Machine-learning estimates for materials that may not exist.

- InIr₄Ho₇Ge₁₂ (P4/m): ML-r2SCAN product of resistivity and electron mean free path along the most favourable axis 16 ×10⁻¹⁶ Ω m²
- In₃Pt₂CoMg₃ (P-62m): ML-r2SCAN Young's modulus E 101 GPa
- GaMgBiTe₄ (Amm2): ML-DD-r²SCANH with spin-orbit coupling excess of the smallest direct bandgap over the fundamental bandgap at the DD-r2SCANH level 0.11 eV
- I4/mcm SrS2(112) on Pm-3m LaAlO3(100): ML-r²SCAN+rVV10 with HSE06 band edges conduction band lineup (film measured from the substrate) 0.5 eV